| Compound | Method | Remark | Ideal work of separation [J m-2] |
|---|---|---|---|
| Ni<sub>4</sub>Co<sub>2</sub>PdCl<sub>12</sub> bilayer | ML-r²SCAN+rVV10 | this method failed a lab check | 0.251 |